Crystal & Space group & Case & Theory & Surface energy [J/m²] \\
\hline
ScCrAs & Pnma & (101) surface & ML-r²SCAN & 1.36 \\
RbZnP & P-6m2 & (10-11) surface & ML-r2SCAN+rVV10 & 0.56 \\
TaGa & P213 & (100) surface & ML-r²SCAN & 2.03 \\
ZrNb4Mo(12-32) & P-3m1 & - & ML-r²SCAN & 2.33 \\
Mo15O16(24-1) & Cm & - & ML-r²SCAN & 1.53 \\
Nb3Mo2Ge3C(10-11) & P6_3/mcm & - & ML-r²SCAN & 2.02 \\
PbB2O4 & Pbcn & (102) surface & ML-r²SCAN & 0.35 \\
ZrRh4Zn3(001) & P4/mmm & - & ML-r²SCAN & 2.08 \\
InAsGe3(10-1) & Cm & - & ML-r²SCAN & 0.77 \\
Li3VSe4(211) & I-42m & - & ML-r2SCAN+rVV10 & 0.42 \\
Al2ZnAg2HgTe6 & C2/c & (31-2) surface & ML-r2SCAN+rVV10 & 0.38 \\
HfSn7O16(10-1) & P2 & - & ML-r²SCAN & 1.59 \\